Estimates from a network trained on simulations for real and hypothetical materials (not calculations)

Crystal	Theory	Unrelaxed work of separation W_sep [J/m2]
monolayer MoTe2 on In(101)	ML-r2SCAN+rVV10	0.45
monolayer SnS₂ contacted by Ti₂CCl₂	ML-r2SCAN+rVV10	0.23
monolayer ZrSe₂ contacted by Ir(100)	ML-r2SCAN+rVV10	1.80
monolayer phosphorene contacted by PdBi₂	ML-r2SCAN+rVV10	0.42
monolayer phosphorene contacted by IrO₂(110)	ML-r2SCAN+rVV10	2.65
monolayer MoTe₂ contacted by Sc(0001)	ML-r2SCAN+rVV10	1.64
monolayer PdSe₂ contacted by Ca₂N	ML-r2SCAN+rVV10	2.68
monolayer MoSSe (S side down) on Ru(10-11)	ML-r2SCAN+rVV10	1.85
monolayer phosphorene contacted by NbSe₂	ML-r2SCAN+rVV10	0.31
monolayer GaS on Ir(111)	ML-r2SCAN+rVV10	0.90
monolayer ZrNCl contacted by Ti(10-11)	ML-r2SCAN+rVV10	1.54
monolayer GaTe contacted by ZrN(100)	ML-r2SCAN+rVV10	1.00
monolayer BiOI contacted by Cd(10-10)	ML-r2SCAN+rVV10	0.30
monolayer SnO on Ir(111)	ML-r2SCAN+rVV10	2.23
monolayer TiS3 on 1T-TaSe2	ML-r2SCAN+rVV10	0.30
monolayer Sb2Te3 on TiTe2	ML-r2SCAN+rVV10	0.26
monolayer GaSe on CoSi2(111)	ML-r2SCAN+rVV10	0.32
monolayer GaSe contacted by ZrSiS	ML-r2SCAN+rVV10	0.27
monolayer TiS3 on Pd(111)	ML-r2SCAN+rVV10	1.71
monolayer phosphorene contacted by Ni(100)	ML-r2SCAN+rVV10	4.22
monolayer GeS on Nb2CS2	ML-r2SCAN+rVV10	0.35
monolayer PtSe2 on Sb(0001)	ML-r2SCAN+rVV10	0.27
monolayer h-BN on CoSi2(111)	ML-r2SCAN+rVV10	0.29
monolayer PdSe2 on graphite	ML-r2SCAN+rVV10	0.33